Machine-learning estimates for materials that may not exist (not calculations)

compound, functional, remark, electron barrier [eV]
ScIn3/Si(110) interface, ML-r2SCAN with HSE06 band edges, this method failed a lab check, 0.41